Estimated by a model fitted to DFT

Pm-3m ScAl3(100) on top of P63/mmc Ti2InN(0001) by ML-estimated r2SCAN+rVV10 => work of separation 3.9 J/m²
C2/m Ga4GeO8(20-1) on top of R-3m Bi2Te3(0001) by ML-estimated r2SCAN+rVV10 => work of separation 0.3 J/m²
R-3m Ba3Nb2O8(01-12) on top of P21/c Ba2Bi2O5(100) by ML-estimated r2SCAN+rVV10 => work of separation 0.9 J/m²
P21/m HfTe3(001) on Pbca PdSe2(001) by ML-estimated r2SCAN+rVV10 (remark: this method failed a lab check: work of separation) => work of separation 0.4 J/m²
TiAl(101)/ReB2(11−20) (rhenium diboride structure) by ML-estimated r2SCAN+rVV10 (remark: this method has passed no lab check, and failed one on pairs that react) => work of separation 4.8 J/m²
C2/c Ta6S(10-1) on top of Pnma YAlO3(001) by ML-estimated r2SCAN+rVV10 (remark: this method failed a lab check: work of separation) => work of separation 2.3 J/m²
P63/mmc CaIn2P2(0001) on top of P-3m1 SrZn2As2(0001) by ML-estimated r2SCAN+rVV10 => work of separation 1.2 J/m²
P63/mmc LiNbO2(0001) on top of P63/mmc MoSe2(0001) by ML-estimated r2SCAN+rVV10 => work of separation 0.6 J/m²
C2/c Cu6Sn5(100) on F-43m TiNiSn(110) by ML-estimated r2SCAN+rVV10 (remark: this method failed a lab check: work of separation) => work of separation 2.5 J/m²
I-4 Zr3Te(110) on top of P21/m ZrTe3(001) by ML-estimated r2SCAN+rVV10 => work of separation 2.7 J/m²
Fm-3m Mg2Sn(110) on top of P-3m1 CaZn2As2(10-11) by ML-estimated r2SCAN+rVV10 => work of separation 0.6 J/m²
Fm-3m NiSi2(111) on Fm-3m Al(100) by ML-estimated r2SCAN+rVV10 => work of separation 1.8 J/m²